## interface between Ti3Rh5 and Ga2AsSb(110)
ML-r²SCAN with HSE06 band edges results
remark: this method failed a lab check
electron barrier: 0.1 eV

## interface between YSb and SiGe(100)
ML-r²SCAN with HSE06 band edges results
remark: this method failed a lab check
electron barrier: 0.5 eV

## interface between NiSi and O-terminated diamond(111)
ML-r²SCAN with HSE06 band edges results
remark: this method failed a lab check
electron barrier: 3.0 eV

## interface between PdBi2 and Si(110)
ML-r²SCAN with HSE06 band edges results
remark: this method failed a lab check
electron barrier: 0.6 eV

## interface between Pd5B2 and CdTe(001)
ML-r²SCAN with HSE06 band edges results
remark: this method failed a lab check
electron barrier: 0.5 eV

## interface between α-FeSi2 and c-BN(110)
ML-r²SCAN with HSE06 band edges results
remark: this method failed a lab check
electron barrier: 2.9 eV

## interface between ScAl3 and Si(111), with segregated S
ML-r²SCAN with HSE06 band edges results
remark: this method failed a lab check
electron barrier: 0.4 eV

## interface between Ca2In and BeTe(001)
ML-r²SCAN with HSE06 band edges results
remark: this method failed a lab check
electron barrier: 1.0 eV

## ScNi2Ga on Si(111)
ML-r²SCAN with HSE06 band edges results
remark: this method failed a lab check
electron barrier: 0.3 eV

## Sb on ZnO(10-10)
ML-r²SCAN with HSE06 band edges results
remark: this method failed a lab check
electron barrier: 0.1 eV

## interface between NbRh3 and GaAs(110)
ML-r²SCAN with HSE06 band edges results
remark: this method failed a lab check
electron barrier: 0.6 eV

## interface between Mg2Er and Si(111), with segregated Ga
ML-r²SCAN with HSE06 band edges results
remark: this method failed a lab check; 4f levels left out
electron barrier: 0.4 eV

## interface between IrSn2 and 6H-SiC(000-1)
ML-r²SCAN with HSE06 band edges results
remark: this method failed a lab check
electron barrier: 1.2 eV

## interface between ErH2 and InAlP2(110)
ML-r²SCAN with HSE06 band edges results
remark: this method failed a lab check; 4f levels left out
electron barrier: 0.8 eV

## interface between Ni5Ga3 and Si(111), with segregated Bi
ML-r²SCAN with HSE06 band edges results
remark: this method failed a lab check
electron barrier: 0.4 eV

## interface between TiSe and ZnTe(001)
ML-r²SCAN with HSE06 band edges results
remark: this method failed a lab check
electron barrier: 1.4 eV

## Ti3AlC2 on O-terminated diamond(111)
ML-r²SCAN with HSE06 band edges results
remark: this method failed a lab check
electron barrier: 3.7 eV

## Be on c-BN(001)
ML-r²SCAN with HSE06 band edges results
remark: this method failed a lab check
electron barrier: 3.0 eV

## interface between CoSn2 and BP(110)
ML-r²SCAN with HSE06 band edges results
remark: this method failed a lab check
electron barrier: 1.3 eV

## interface between TiAl3 and 4H-SiC(0001)
ML-r²SCAN with HSE06 band edges results
remark: this method failed a lab check
electron barrier: 1.2 eV

## interface between TiSi2 and α-Ga2O3(0001)
ML-r²SCAN with HSE06 band edges results
remark: this method failed a lab check
electron barrier: 0.2 eV

## interface between Ru2B3 and SiGe(100)
ML-r²SCAN with HSE06 band edges results
remark: this method failed a lab check
electron barrier: 0.7 eV

## interface between YIr2 and InAlAs2(001)
ML-r²SCAN with HSE06 band edges results
remark: this method failed a lab check
electron barrier: 0.3 eV

## interface between Gd and GaN(0001)
ML-r²SCAN with HSE06 band edges results
remark: this method failed a lab check; 4f levels left out
electron barrier: 0.9 eV

## interface between CoIn2 and Si(111)
ML-r²SCAN with HSE06 band edges results
remark: this method failed a lab check
electron barrier: 0.6 eV

## interface between ScAg4 and InAlAs2(110)
ML-r²SCAN with HSE06 band edges results
remark: this method failed a lab check
electron barrier: 0.4 eV

## interface between V4As3 and Si(110)
ML-r²SCAN with HSE06 band edges results
remark: this method failed a lab check
electron barrier: 0.5 eV

## interface between Mo2C and ZnO(10-10)
ML-r²SCAN with HSE06 band edges results
remark: this method failed a lab check
electron barrier: 0.0 eV

## interface between RhSi and GaN(0001)
ML-r²SCAN with HSE06 band edges results
remark: this method failed a lab check
electron barrier: 0.8 eV

## interface between Ag3Sb and GaAs(100)
ML-r²SCAN with HSE06 band edges results
remark: this method failed a lab check
electron barrier: 0.8 eV

## WIr on ZnO(000-1)
ML-r²SCAN with HSE06 band edges results
remark: this method failed a lab check
electron barrier: 0.2 eV

## interface between WB2 and ZnTe(001)
ML-r²SCAN with HSE06 band edges results
remark: this method failed a lab check
electron barrier: 1.2 eV